Learned estimates of DFT results for real and hypothetical materials:

Compound & Symmetry & System & Theory & Remark & Result \\
\hline
Pr$_{4}$CoSn$_{8}$ & Pmm2 & - & ML-r²SCAN & 4f levels left out & predicted energy band gap 0.00 eV \\
Y$_{5}$HfN$_{6}$ & C2/m & - & ML-r²SCAN & - & plasma energy ħω_p (r2SCAN) 4.04 eV \\
a-Al$_{2}$O$_{3}$-Sc$_{2}$O$_{3}$ (molar ratio 73:27) & - & - & ML-r²SCAN & a learned potential made the glass & E$_{form}$ -3.26 eV per atom \\
YWO$_{4}$ & C2 & - & ML-r2SCAN+U and HSE06 & - & ε(0) 21.8 \\
amorphous Ge18As8Te54S20 & - & - & ML-r2SCAN+D3 & a learned potential made the glass & predicted gap without tail states 1.16 eV \\
Ca$_{7}$Ir$_{2}$O$_{2}$ & Imm2 & - & ML-r²SCAN & - & bulk elastic modulus 59 GPa \\
Zr$_{4}$TaC$_{5}$ & I4/mmm & (105) face & ML-r²SCAN & - & work function Φ 3.53 eV \\
GaN(0001) contacted by ScP & - & - & ML-r2SCAN with HSE06 band edges & this method failed a lab check & n-SBH 1.11 eV \\
Co3RuCu4 & Pm & - & ML-r²SCAN & - & electrical resistivity at 300 K 14.1 μΩ cm \\
KNbVO$_{4}$ & Cmcm & (001) face & ML-r2SCAN+U & - & γ$_{surf}$ 0.62 J m⁻² \\
amorphous Si63Al24Sc13 oxide & - & - & ML-r²SCAN & a learned potential made the glass & E$_{form}$ -3.04 eV per atom \\
Ge(111) contacted by TaPd$_{2}$ & - & - & ML-r2SCAN with HSE06 band edges & this method failed a lab check & n-SBH 0.62 eV \\
BaSrCa$_{6}$ & I4/mmm & - & ML-PBEsol + SOC & - & electrical resistivity at 300 K 36.7 μΩ cm \\
Cu(BF4)F2 & C2/m & - & ML-r2SCAN+rVV10 & without LO-TO splitting & highest Γ-point phonon frequency 1070 cm^-1 \\
Ni6Ir & C2 & (001) surface & ML-r²SCAN & - & work function Φ 4.69 eV \\
LiSrInP2 & I-4m2 & - & ML-HSEsol & - & predicted energy band gap 1.45 eV \\